ML-DFT-r2SCAN gives BeB3N4 (Cmmm) a width of the hyperbolic region of 0.23 eV. ML-DFT-r2SCAN gives YNiGa4 (Cmcm, No. 63) a second-order elastic constant C11 of 175 GPa. ML-r2SCAN with spin–orbit coupling predicts that Rb2GaAg2SbS6 (C2/c) has a valence-band spin splitting Δ_v of 0.0 meV. ML-r2SCAN+rVV10 gives Cs2NaAsCl6 (Fm-3m, No. 225) an estimated lowest direct bandgap including spin-orbit interaction of 3.6 eV. ML-DFT-r2SCAN predicts that Ba2IrTaO6 (P63/mmc, No. 194) has a formation energy E_f calculated with spin–orbit coupling (SOC) of -2.7 eV per atom. ML-r2SCAN+rVV10 predicts that GeAg2PuCl8 (P-1, No. 2) has an electron DOS mass m_de of 12 m₀. ML-r2SCAN+rVV10 gives a film of CoAl(110) on rutile-structured SnO2(101) (remark: this method failed a lab check) a wetting angle θ of 93 deg. ML-DFT-r2SCAN predicts that LiPuBrF4 (C2/m, No. 12) has a formation energy E_f calculated with spin–orbit coupling (SOC) of -3.2 eV per atom.